Machine-learning estimates, not calculations

ZnS, As in interstitial configuration [+3], zinc-blende
functional: surrogate r2SCAN
kinetic barrier to long-range diffusion: 1.31 eV

Au (Fm-3m), F migration by the interstitial mechanism, fcc
functional: ML-estimated r2SCAN
migration barrier: 0.3 eV

β-Ga2O3, mobile interstitial Ag in charge state +2
functional: ML-r2SCAN
migration enthalpy: 0.29 eV

ZnTe, -1 state of Sc_Zn–V_Zn pair, zinc-blende
functional: surrogate r2SCAN
rate-limiting migration barrier: 1.35 eV

SiC (P63mc), Mn migration by the vacancy mechanism, 4H, on C's site, paired with a vacancy of C, charge +1
functional: ML-predicted r2SCAN
hopping barrier for long-range diffusion: 5.08 eV

SnO (P4/nmm), interstitial Cu atoms carrying total charge +2, tetragonal
functional: ML-predicted r2SCAN
migration enthalpy: 0.65 eV

ZrO2 (P21/c), diffusing Cr interstitials in charge state 0, monoclinic
functional: ML-predicted r2SCAN
rate-limiting migration barrier: 2.44 eV

LaAlO3, 0 state of Ni(i), rhombohedral
functional: ML-r2SCAN
migration energy: 1.19 eV

CoSi2, Re_Si-V_Si pair, fluorite-type
functional: ML-r2SCAN
long-range migration barrier: 2.38 eV

AlN (P63mc), migration of interstitial manganese, wurtzite, charge +2
functional: ML-estimated HSE06
migration energy: 2.08 eV

GaP (F-43m), interstitial As atom in charge state -1, zinc-blende
functional: ML-estimated HSE06
migration barrier: 0.93 eV

TiO2 (P42/mnm), Si(i) in charge state +2, rutile
functional: estimated r2SCAN
hopping barrier for long-range diffusion: 1.03 eV

SnO2, interstitial S atom carrying total charge 0, rutile
functional: ML-r2SCAN
energy barrier for diffusion (excluding formation): 0.73 eV

HfO2 (P21/c), Be migration by the vacancy mechanism, monoclinic, on Hf's site, paired with a vacancy of Hf, charge -6
functional: ML-predicted r2SCAN
migration barrier: 1.85 eV

Si, Cr(i), q = 0, diamond-cubic
functional: ML-HSE06
migration barrier: 0.98 eV

BeO, diffusing La interstitials in charge state +3, wurtzite
functional: surrogate r2SCAN
diffusion barrier: 2.34 eV

ZnSe (F-43m), interstitial W diffusion, zinc-blende, charge 0
functional: ML-predicted HSE06
migration energy: 1.1 eV

rock-salt TiN, N-site Pd with an adjacent N vacancy
functional: ML-predicted r2SCAN
long-range migration barrier: 4.13 eV

YF3, As_F–V_F complex in the +1 charge state, orthorhombic
functional: ML-r2SCAN
diffusion barrier: 1.15 eV

Al2O3 (R-3c), +1 state of the Fe interstitial, corundum
functional: ML-predicted r2SCAN
migration enthalpy: 2.74 eV

Pt, Sn on the Pt site paired with a Pt vacancy, fcc
functional: surrogate r2SCAN
hopping barrier for long-range diffusion: 1.31 eV

GaAs (F-43m), Br on As moving with a neighbouring V_As [-1], zinc-blende
functional: surrogate r2SCAN
diffusion barrier: 2.8 eV

ZnO, Br_O–V_O complex, q = +3, wurtzite
functional: ML-estimated r2SCAN
migration enthalpy: 1.69 eV

Y2O3 (Ia-3), P interstitial, q = +3, bixbyite
functional: estimated r2SCAN
energy barrier for diffusion (excluding formation): 1.93 eV

CdTe, Mo(i) [0], zinc-blende
functional: estimated HSE06
migration energy: 0.9 eV

In2O3, H in interstitial configuration [+1], bixbyite
functional: surrogate r2SCAN
long-range migration barrier: 0.93 eV

Ir, Ge_Ir–V_Ir pair, fcc
functional: estimated r2SCAN
migration barrier: 2.14 eV

Cu2O, N_int in the +1 charge state, cuprite
functional: ML-estimated r2SCAN
migration energy: 0.94 eV

zinc-blende InP, In-site Cd with an adjacent In vacancy, q = -4
functional: ML-r2SCAN
migration barrier: 1.79 eV

AlAs (F-43m), +1 state of P(i), zinc-blende
functional: ML-predicted HSE06
diffusion barrier: 0.82 eV

GeO2, substitutional N on the O sublattice diffusing with a O vacancy carrying total charge -1, rutile
functional: surrogate r2SCAN
migration barrier: 3.67 eV

Si2N2O (Cmc21), diffusing Ru interstitials [+2], orthorhombic
functional: surrogate HSE06
migration barrier: 0.82 eV